Approximate values from a learned model for real and hypothetical materials

orthorhombic LaRu2Ag5 in Immm was studied in ML-r2SCAN, where its Debye temperature equals 222 K.

orthorhombic CuSnSb3Pt6 in Imm2 was studied in ML-r2SCAN, where its Debye temperature equals 222 K.

Within ML-r2SCAN, Ni3GaO4 in I-42m is found to have a Debye temperature of 398 K.

Within ML-r2SCAN, tetragonal Ta3Mo2Bi2 in I4/mmm is found to have a Debye temperature of 187 K.

orthorhombic Hf3Pt4Si4 in Immm was studied in ML-r2SCAN, where its Debye temperature equals 352 K.

ZnCuZr2O6 in Pmc21 was studied in ML-r2SCAN, where its Debye temperature equals 491 K.

Within ML-r2SCAN, tetragonal Zn2IrAu3 in P4mm is found to have a Debye temperature of 203 K.

La4O4CS2 in Amm2 was studied in ML-r2SCAN, where its Debye temperature equals 332 K.

Within ML-r²SCAN+rVV10, monoclinic La6PdTe5 in C2/m is found to have a Debye temperature of 209 K.

Within ML-r2SCAN, cubic MnP7 in Fm-3m is found to have a Debye temperature of 550 K.

Within ML-r2SCAN, tetragonal LiGa2Al in P4/mmm is found to have a Debye temperature of 358 K.

tetragonal CaMg2Ga4CuSiS11 in I4/mmm was studied in ML-r2SCAN, where its Debye temperature equals 358 K.

BaLa7Rh2Au3 in Cm was studied in ML-r2SCAN, where its Debye temperature equals 136 K.

Within ML-r2SCAN, GdNi12Al6 in R-3m is found to have a Debye temperature of 453 K.

Within ML-r2SCAN, tetragonal Ca3LaZn4 in P4/mmm is found to have a Debye temperature of 274 K.

orthorhombic Hf10Zr6CuIrPt in Imm2 was studied in ML-r2SCAN, where its Debye temperature equals 258 K.

Within ML-r2SCAN, monoclinic Sc6CdInPS10 in C2/c is found to have a Debye temperature of 396 K.

Within ML-r2SCAN, La4In3Sb in Pmm2 is found to have a Debye temperature of 212 K.

Within ML-r2SCAN, monoclinic BaV2GeO8 in C2/m is found to have a Debye temperature of 406 K.

Within ML-r²SCAN+rVV10, monoclinic C14H9GaNO5 in P2_1 is found to have a Debye temperature of 317 K.

Within ML-r²SCAN+rVV10, rhombohedral Sb2CrO6 in R3 is found to have a Debye temperature of 549 K.

orthorhombic SrIrGaFe3 in Pmma was studied in ML-r2SCAN, where its Debye temperature equals 301 K.

tetragonal Hf3Nb5Sn3Pt3Rh2 in P4/mmm was studied in ML-r2SCAN, where its Debye temperature equals 309 K.

RbBa6Th2SbSe16 in P21/m was studied in ML-r²SCAN+rVV10, where its Debye temperature equals 202 K.